Learned estimates of DFT results for real and hypothetical materials (not simulated directly).

| formula | space group | theory | strongest infrared line wavenumber [cm^-1] |
|---|---|---|---|
| O6SiTe2 | C2/c | ML-r2SCAN | 808 |
| Ba2Na2O2S4U | P-1 | ML-r2SCAN | 642 |
| InMo2O8Tl | C2/c | ML-r2SCAN | 736 |
| BaCdO5Te | C2/c | ML-r2SCAN+U and HSE06 | 509 |
| SrAg2SiSeS3 | P1 | ML-r2SCAN | 506 |
| Na2O6P2 | P2_1/m | ML-r2SCAN | 1068 |
| Br2Li | Pnna | ML-r2SCAN+rVV10 and r2SCAN | 175 |
| In15Rb14Se21Te8 | P-1 | ML-r2SCAN+rVV10 and r2SCAN | 188 |
| F7SrV | P2_1/m | ML-r2SCAN | 586 |
| Ge2Mg2P5RbSn | C2 | ML-r2SCAN | 330 |
| Hg(ClO4)2·6H2O | P-3m1 | ML-r2SCAN | 3554 |
| Fe2HfO5 | Cmcm | ML-r2SCAN | 400 |
| CuO4Zn3 | Cmmm | ML-r2SCAN and HSE06 | 304 |
| La4Ti3O12 | Pc | ML-r2SCAN | 198 |
| Ag2BCsS3 | Pnma | ML-r2SCAN | 865 |
| K4BaCl6 | Cmcm | ML-r2SCAN+rVV10 and r2SCAN | 158 |
| F2GeSe3Sr2 | Pnma | ML-r2SCAN | 261 |
| ordered Ba4Ta1.5Nb0.5O9 | P-62m | ML-r2SCAN | 374 |
| Te7Ti2Y2 | P-1 | ML-r2SCAN+U and HSE06 | 187 |
| Al4CdP4Se | R3m | ML-r2SCAN+rVV10 and r2SCAN | 427 |
| Ca2Ni5O40Sr30Zn3 | P-1 | ML-r2SCAN+U and HSE06 | 257 |
| CrLiO7Ta2 | P2_1 | ML-r2SCAN+U and HSE06 | 459 |
| As2Cs2GaNa | Ibam | ML-r2SCAN+rVV10 and r2SCAN | 170 |
| NaNb3O8 | Cmcm | ML-r2SCAN | 501 |